Surrogate-model predictions

formula  theory  remark  work of separation [J m⁻²]
tetragonal Hf2Si(001) grown on rhombohedral Ni3Se2(10-11)  estimated r2SCAN+rVV10  -  3.5
W(100) (Im-3m) grown on cubic LuMg(111)  estimated r2SCAN+rVV10  -  3.9
Ti(0001)/scheelite-type LiYF4(112) interface  estimated r2SCAN+rVV10  this method failed a lab check: a work of adhesion's change between two substrates  1.1
cubic Sc3InN(100) grown on trigonal ZrSe2(0001)  estimated r2SCAN+rVV10  this method failed a lab check: work of separation  1.5
hexagonal TaB2(10-11) grown on cubic ScSb(100)  estimated r2SCAN+rVV10  -  1.6
tetragonal Ti2N(110) grown on trigonal MgBe2N2(0001)  estimated r2SCAN+rVV10  this method failed a lab check: work of separation  1.5
trigonal SrMg2N2(10-11) grown on cubic Ge(111)  estimated r2SCAN+rVV10  -  1.1
tetragonal FePd(101) grown on tetragonal NbAs(001)  estimated r2SCAN+rVV10  -  3.8
cubic LiF(100) grown on rhombohedral InSe(0001)  estimated r2SCAN+rVV10  -  0.2
cubic LaSb(100) grown on hexagonal NbB2(0001)  estimated r2SCAN+rVV10  -  2.5
rhombohedral B6O(0001) grown on monoclinic TiS3(10-1)  estimated r2SCAN+rVV10  -  2.3
tetragonal MnAl(001) grown on tetragonal Hf2Ge(211)  estimated r2SCAN+rVV10  -  3.6